According to ML-r²SCAN+rVV10, rhombohedral C16H12I2O4 (#160) has a me* of 5 mₑ.

According to ML-r²SCAN+rVV10, double-layer MoCdTeO6 (remark: this method failed a lab check) has a work of separation W_sep of 0.55 J/m2.

At the ML-HSE06 level, orthorhombic La3BiTe2 (#71) shows an estimated energy gap of 0.0 eV.

According to ML-r²SCAN+rVV10, R-3m CdCN2(11-20) on Pnma PrScO3(101) (remark: this method failed a lab check) has a W_sep of 1.5 J/m2.

According to ML-r2SCAN, monoclinic SrLaMgNbO6 (#7) has a compression modulus of 150 GPa.

At the ML-r²SCAN+U+rVV10 level, monoclinic Na2MgMn5Br6Cl8 (#14) shows a me* of 6 mₑ.

At the ML-r²SCAN+rVV10 with HSE06 band edges level, cubic KMgF3(110)/antifluorite K2S(111) shows an Ev(KMgF3) - Ev(K2S) of -6.1 eV.

At the ML-r2SCAN level, tetragonal V2Ti2Re (#139) shows a ΔEf of -0.2 eV atom⁻¹.

At the ML-r2SCAN level, amorphous Cu0.79Si0.03P0.18 (remark: a learned potential made the glass) shows an energy of formation from the elements of 0.0 eV atom⁻¹.

At the ML-r2SCAN level, the (331) surface of Fe7PtN2 (Fm-3m) shows a surface energy σ of 2.1 J/m2.

At the ML-r²SCAN+rVV10 with HSE06 band edges level, Ni(001) on In2O3(11−20) (corundum structure) shows an n-type Schottky barrier of -0.5 eV.

According to an ML model of the study of adsorption in HSE06 (starting from r²SCAN's structures), the (10-11) trigonal Ta2N surface (#164) has a HSE06 adsorption energy of O of -2.8 eV.

At the ML-r2SCAN level, tetragonal SbPd5Se (#123) shows a shear modulus μ of 25 GPa.

According to ML-r²SCAN+rVV10, tetragonal CsMgBi (#129) has a shear modulus μ of 12 GPa.

At the ML-r²SCAN+rVV10 with HSE06 band edges level, Os(0001) on X1 oxyorthosilicate-type La2SiO5(−101) shows an n-type Schottky barrier of 3.1 eV.

According to ML-r2SCAN, amorphous Zr38Ti31Nb31 oxide (remark: a learned potential made the glass) has a DC dielectric constant of 25.